Estimates for ideal, clean interfaces

Calculations on rhombohedral SmSI(0001) covered by trigonal HfTe2(0001) with ML-estimated r2SCAN+rVV10 (remark: this method failed a lab check: work of separation) yield a work of separation of 0.2 J/m².
Calculations on rhombohedral NiS(11-20) covered by bcc W(100) with ML-estimated r2SCAN+rVV10 yield a work of separation of 3.9 J/m².
Calculations on R3m NiS(11-20) on Fm-3m K2Te(111) with ML-estimated r2SCAN+rVV10 (remark: this method failed a lab check: work of separation) yield a work of separation of 0.4 J/m².
With ML-estimated r2SCAN+rVV10, we obtain for orthorhombic SnS(100) covered by rhombohedral Bi2Se3(0001) a work of separation of 0.3 J/m².
With ML-estimated r2SCAN+rVV10, we obtain for cubic ScPt3(110) covered by hexagonal Nb2GaC(0001) a work of separation of 5.5 J/m².
Calculations on tetragonal BiOI(001) covered by cubic CoSi2(110) with ML-estimated r2SCAN+rVV10 (remark: this method failed a lab check: work of separation) yield a work of separation of 0.3 J/m².
With ML-estimated r2SCAN+rVV10, we obtain for hexagonal Hf(10-10) covered by cubic LiZn(110) a work of separation of 2.5 J/m².
Calculations on tetragonal Ti5Te4(100) covered by cubic Nb3Pt(110) with ML-estimated r2SCAN+rVV10 yield a work of separation of 2.1 J/m².
Calculations on Pm-3n W(111) on P63/mmc Mg(10-11) with ML-estimated r2SCAN+rVV10 yield a work of separation of 3.2 J/m².
With ML-estimated r2SCAN+rVV10, we obtain for P21212 Pd7Se4(110) on Pmc21 AlGaN2(110) [wurtzite (10-10)] (remark: this method failed a lab check: work of separation) a work of separation of 1.7 J/m².
With ML-estimated r2SCAN+rVV10, we obtain for tetragonal ZnGeAs2(101) covered by zircon-type NbBO4(100) a work of separation of 0.8 J/m².
Calculations on cubic KMgF3(100) covered by perovskite SrBiO3(010) with ML-estimated r2SCAN+rVV10 yield a work of separation of 0.8 J/m².